Properties predicted by machine learning for materials that may not exist:

Ba$_{3}$Li$_{2}$Y$_{16}$Pt$_{3}$ intermetallic (I4mm)
functional: ML-r2SCAN
predicted bandgap energy: 0.0 eV